Sr(10-11) [P6<sub>3</sub>/mmc] on top of ScSb(100) [Fm-3m] | ML-r2SCAN+rVV10 (remark: this method failed a lab check) | work of separation: 1.15 J/m²
Ca<sub>4</sub>SnS<sub>5</sub> in I4/mmm, neutral vacancy on the S sublattice, at the S-rich extreme | ML-r2SCAN+rVV10 | E<sub>f</sub>: 3.96 eV
Mg<sub>6</sub>C<sub>2</sub>N(110) surface in P4<sub>2</sub>/mnm | ML-r²SCAN | E<sub>vac</sub> − E<sub>F</sub>: 3.19 eV
Sn3Pd2Pt18Rh in Fmmm | ML-r²SCAN | ħω_p: 3.59 eV
Fr2MnCl4 in I4/mmm | ML-HSE | estimated band gap E<sub>g</sub>: 5.22 eV
K<sub>3</sub>NaS<sub>2</sub>O<sub>7</sub> in C222<sub>1</sub> | ML-r²SCAN | effective mass of electrons: 0.84 m0
Mn2HfSe4 in Cmmm, Se on Hf's site | ML-r2SCAN with HSE06 band edges (remark: further charges may be stable) | (0/+) donor level above the valence band: 0.21 eV
amorphous Al53Hf27Y12Si8 oxide | ML-r2SCAN+rVV10 (remark: a learned potential made the glass) | E: 137 GPa
MgHg<sub>3</sub>Te<sub>2</sub>Mo<sub>2</sub>O<sub>16</sub> in P-1 | ML-r²SCAN | ε<sub>s</sub>: 13.4
Au<sub>3</sub>In<sub>4</sub> in C2/m | ML-r²SCAN | bulk modulus K: 78 GPa
CdCoAs(210) surface in F-43m | ML-RPBE | RPBE ΔE<sub>ads</sub>(*N): 0.83 eV
ScAl<sub>3</sub>(110) [Pm-3m]/BaMg<sub>2</sub>N<sub>2</sub>(10-11) [P-3m1] interface | ML-r2SCAN+rVV10 with HSE06 band edges (remark: this method failed a lab check) | electron barrier height: 0.33 eV
YbTm<sub>7</sub>Hf<sub>24</sub>C<sub>16</sub> in Cmcm | ML-r²SCAN | room-temperature resistivity: 73 μΩ·cm
Ag3Mo on amorphous HfO2 | ML-r²SCAN (remark: a learned potential made the glass; this method failed a lab check) | effective work function of the metal on the dielectric: 4.01 eV
Li<sub>4</sub>TiHfO<sub>6</sub> in C2 | ML-r²SCAN | estimated band gap E<sub>g</sub>: 3.83 eV
antifluorite-type Na<sub>2</sub>O(111)–K(110) interface | ML-r2SCAN+rVV10 with HSE06 band edges | electron barrier height: 1.03 eV
KNaRuF<sub>6</sub> in P312 | ML-r²SCAN | effective mass of a hole (m*<sub>h</sub>): 38 m0
GaZrO<sub>4</sub> in P-1 | ML-GGA-PBEsol | ε<sub>s</sub>: 16.7
ZnS(001) with a Sc<sub>3</sub>RuC<sub>4</sub> overlayer | ML-r2SCAN with HSE06 band edges (remark: this method failed a lab check) | electron barrier height: 0.76 eV
CsRbPdBr<sub>4</sub> in Pmmm | ML-r2SCAN+rVV10 | effective mass of electrons: 0.93 m0
Zn<sub>5</sub>Ge(001) surface in C2/m | an ML model of the study of adsorption in HSE06 (starting from r2SCAN's structures) | ΔE_H* (HSE06): 0.51 eV
La<sub>3</sub>Mg<sub>2</sub>Ga(11-20) surface in P-3m1 | ML-r²SCAN | E<sub>vac</sub> − E<sub>F</sub>: 3.21 eV
LiAg2Au in P63/mmc, (10-10) surface | an ML model of the study of adsorption in HSE06 (starting from r2SCAN+rVV10's structures) | CO adsorption energy (HSE06): -0.33 eV
TiN(100)/1L-SnSe contact | ML-r2SCAN+rVV10 | unrelaxed work of adhesion: 0.79 J/m²
amorphous Ge40Si17Se19S24 | ML-r2SCAN with HSE06's shift (remark: a learned potential made the glass; this method failed a lab check) | estimated Tauc gap: 0.98 eV
amorphous SiO2/HfO2 with an oxide layer of 75% Zr and 25% La | ML-r²SCAN (remark: a learned potential made the glass; this method failed a lab check; the HfO2 is largely crystalline) | shift in threshold voltage: -0.257 V
InZrN in Pnma, (010) surface | ML-r²SCAN | E<sub>vac</sub> − E<sub>F</sub>: 3.76 eV
amorphous Co67Nb23La10 oxide | ML-r2SCAN+rVV10 (remark: a learned potential made the glass) | formation energy relative to the pure elements: -2.33 eV/atom
Tl<sub>2</sub>IrBr<sub>4</sub>F<sub>2</sub> in Cmc2<sub>1</sub> | ML-r2SCAN+rVV10 | effective mass of a hole (m*<sub>h</sub>): 2.13 m0
Ba<sub>6</sub>OC<sub>2</sub>F<sub>3</sub> in C2/m | ML-HSE | estimated band gap E<sub>g</sub>: 0.00 eV
P4/nmm SmSF(001) on P41212 TeO2(100) | ML-r2SCAN+rVV10 with HSE06 band edges (remark: 4f levels left out) | VBO (SmSF − TeO<sub>2</sub>): 0.08 eV
Hf2RhCu in P4/mmm | ML-r²SCAN | bulk modulus K: 163 GPa